Na3BSe3 in R-3c by ML-r2SCAN meta-GGA -> shear elastic modulus 9.0 GPa
orthorhombic LaTi5Ni2As5 in Pmmm by ML-r2SCAN meta-GGA -> shear elastic modulus 64 GPa